Task: estimate the ML-DFT-r2SCAN result for Ca2LaZr6Os3N3 in #99.
Answer: bulk modulus B_0 125 GPa

Q: What does ML-r²SCAN with HSE06 band edges give for H(i) in InAlO3 in #194 (remark: further charges may be stable)?
A: The (+/0) donor level above the valence band is 3.88 eV.

Q: What does ML-r²SCAN with HSE06's shift give for amorphous Ge46Te30Se24 (remark: a learned potential made the glass; this method failed a lab check)?
A: The estimated Tauc gap is 0.54 eV.

Q: What does ML-r²SCAN+rVV10 give for Al9Te3As5S3 in #143 (temperature: 300)?
A: The mean κ_lat at 300 K with no phonon–isotope scattering (r2SCAN phonon BTE) is 12.7 W/m-K.

Task: estimate the ML-DFT-r2SCAN result for neutral V(Cu) in CuNiS2 in #53 (under copper-rich conditions).
Answer: formation energy 1.19 eV

Q: What does ML-DFT-r2SCAN give for a-Al2O3 covered by crystalline ZrBaN2 (remark: a learned potential made the glass; this method failed a lab check)?
A: The effective work function is 3.53 eV.

Q: What does ML-r²SCAN+U and HSE06 give for ScNb7Cr8O31 in #4?
A: The static k value is 22.3.

Q: What does ML-r²SCAN+rVV10 give for the Ti2CCl2–1L Sb2Te3 interface?
A: The unrelaxed work of separation W_sep is 0.22 J m-2.

Task: estimate the ML-r²SCAN+U result for neutral V(O) in Fe2MoO6 in #15 (under oxygen-rich conditions).
Answer: formation energy 2.98 eV

Task: estimate the ML-DFT-r2SCAN result for a-ZrO2 covered by Ga3Sr (remark: a learned potential made the glass).
Answer: unrelaxed work of separation 1.82 J m-2

Task: estimate the ML-r²SCAN+U result for Ge3B7O13Br in #119 (remark: without LO-TO splitting).
Answer: ω_max(Γ) 1346 cm-1

Q: What does ML-DFT-HSE06 give for VCoRhS4 in #87?
A: The estimated VBM–CBM gap is 0.52 eV.

Q: What does ML-r²SCAN+rVV10 with HSE06 band edges give for the Cu(111)–1L PdSe2 interface (remark: this method failed a lab check)?
A: The Φ_Bn is 0.91 eV.

Q: What does ML-r²SCAN+rVV10 with HSE06 band edges give for P21/c Mg3P2O8(011) on F-43m ZnTe(110)?
A: The valence band lineup (Mg3P2O8 measured from ZnTe) is -3.71 eV.

Task: estimate the ML-DFT-HSE06 result for a-Si0.77La0.23OxNy (N/(N+O) = 0.19) (remark: a learned potential made the glass).
Answer: estimated band gap E_g including band-tail states 4.70 eV

Task: estimate the ML-r²SCAN+rVV10 result for Tl3Cd2I7 in #55.
Answer: shear modulus 8.8 GPa

Q: What does ML-r²SCAN+rVV10 with HSE06 band edges give for Nd on Ge's site in LaInGeSe4 in P21 (remark: further charges may be stable; 4f levels left out)?
A: The (0/-) acceptor level above the valence band is 0.28 eV.

Task: estimate the ML-DFT-r2SCAN result for a-Mg0.92La0.08OxNy (N/(N+O) = 0.19) (remark: a learned potential made the glass).
Answer: formation energy -2.30 eV/atom

Q: What does ML-DFT-HSE06 give for La7Y24VO48 in R-3?
A: The ΔE_f is -3.65 eV/atom.

Q: What does ML-DFT-HSE06 give for F on O's site in La2FeRhO6 in P21/c (remark: further charges may be stable)?
A: The (+/0) donor level above the valence band is 1.92 eV.

Q: What does ML-DFT-r2SCAN give for SrRhBN in #129?
A: The ΔE_f is -0.92 eV/atom.

Q: What does ML-r²SCAN with HSE06's shift give for a-Ta2O5-K2O-TiO2 (25.6 mol% Ta2O5 and 24.8 mol% K2O, balance TiO2) (remark: a learned potential made the glass; this method failed a lab check)?
A: The estimated Tauc gap is 4.37 eV.

Q: What does ML-RPBE give for a (111)-oriented surface of Bi3B3O11 in #201?
A: The ΔE_Cl (RPBE) is 0.39 eV.

Q: What does ML-DFT-r2SCAN give for K4Nb8SiO18(VO4)4 in P-4m2?
A: The hole effective mass m_h* is 4.8 mₑ.